## a-Si₃₆Se₅₂S₁₂ (at.%)
ML-r2SCAN with HSE06's shift results
remark: a learned potential made the glass; this method failed a lab check
predicted Tauc optical gap: 2.63 eV

## a-In₆Si₃₆As₁₅S₄₃ (at.%)
ML-r2SCAN with HSE06's shift results
remark: a learned potential made the glass; this method failed a lab check
predicted Tauc optical gap: 1.99 eV

## a-(HfO₂)₀.₈₇₁(La₂O₃)₀.₀₇₅(SiO₂)₀.₀₅₄
ML-r2SCAN with HSE06's shift results
remark: a learned potential made the glass; this method failed a lab check
predicted Tauc optical gap: 5.57 eV

## a-(Al₂O₃)₀.₃₆₈(ZrO₂)₀.₄₉₆(La₂O₃)₀.₁₃₅
ML-r2SCAN with HSE06's shift results
remark: a learned potential made the glass; this method failed a lab check
predicted Tauc optical gap: 5.53 eV